README: all listed values are machine-learned estimates of what the stated method would give and should not be cited as calculations or measurements. Some random noise has been added.

For the complex binding energy (neutral pair from neutral constituents, isolated defects minus complex) for interstitial Ru next to interstitial S in 2H-MoS2 (P63/mmc), the ML-HSE06 value is 1.5 eV.
Note that the ML-HSE06 association energy (neutral pair from neutral constituents, isolated defects minus complex) for silicon replacing nitrogen complexed with iron replacing gallium in alpha-gallium nitride is about 2.10 eV.
This section concerns interstitial C next to interstitial vanadium in 2H-MoS2 (P63/mmc), whose binding energy (positive if bound) for neutral defects in ML-HSE06 is about 0.3 eV.
Q: What is the ML-HSE06 pairing energy for neutral pair from neutral constituents (energy cost of separating the pair) for the Cu_i-Ru_i complex in ZnTe (F-43m, No. 216)? A: 0.77 eV.
If you need the association energy (neutral defects, positive if bound) for the Li_i–Au_i complex in cubic CaF2, ML-HSE06 gives 4.39 eV.
The binding energy (positive if they attract) (between neutral defects) that ML-HSE06 assigns to a Co substitutional on Hf complexed with a Re substitutional on Hf in m-HfO₂ is 1.5 eV.
ML-HSE06 complex binding energy (energy released on pairing) for neutral defects for vanadium on Y's site next to interstitial Zn in cubic Y2O3 (Ia-3): 1.44 eV.
ML-HSE06 | the Ni_i–Ag_i center in wurtzite AlN (P63mc) | pairing energy (neutral pair from neutral constituents, > 0 is attractive) | 1.83 eV
